Estimated by a model fitted to DFT

With ML-estimated HSE06, we obtain for the first-neighbour pair formed by H at an interstitial site and Te substituting for N in β-Si3N4 (remark: shallow levels aren't counted) a +2/0 level relative to the VBM of 2.41 eV.

With ML-estimated HSE06, we obtain for the nearest-neighbour configuration of K at an interstitial site and the Ca_Hf substitutional defect in monoclinic HfO2 (P21/c) (remark: shallow levels aren't counted) a thermodynamic +1/-1 level above the valence band of 1.01 eV.

With surrogate HSE06, we obtain for the first-neighbour pair formed by the F-on-C substitution and an extra Cl atom between lattice sites in 4H-SiC (remark: shallow levels aren't counted) a transition level above valence band (+1/0) of 2.26 eV.

With estimated HSE06, we obtain for a nearest-neighbor pair of a H_i interstitial and Si replacing an O atom in B4 ZnO (remark: shallow levels aren't counted) a +5/+3 ionization level above the VBM of 0.13 eV.